Task: estimate the ML-r2SCAN meta-GGA result for Zr8Nb12ReBi3 [P4/mmm].
Answer: unscreened plasma frequency 3.42 eV

Task: estimate the ML-r2SCAN meta-GGA result for Rh2Pd3Al9 [Cmcm].
Answer: unscreened plasma frequency 4.13 eV

Task: estimate the ML-r2SCAN meta-GGA result for La2Al3Pt9RhAu3 [P3].
Answer: unscreened plasma frequency 2.88 eV

Task: estimate the ML-r2SCAN meta-GGA result for Ce2S3 [Pnma].
Answer: unscreened plasma frequency 0.40 eV

Q: What does ML-r2SCAN meta-GGA give for Dy3ZrN4 [Cmmm]?
A: The unscreened plasma frequency ωp from the r²SCAN functional is 4.85 eV.

Task: estimate the ML-r2SCAN meta-GGA result for Si4GeB [C2/c].
Answer: unscreened plasma frequency 2.58 eV

Q: What does ML-r2SCAN meta-GGA give for Sr3Yb3Be6Cu8Si6 [Fmm2]?
A: The unscreened plasma frequency is 2.80 eV.

Q: What does ML-r2SCAN meta-GGA give for Zr6Nb2C7 [P4_332]?
A: The unscreened plasma frequency is 2.74 eV.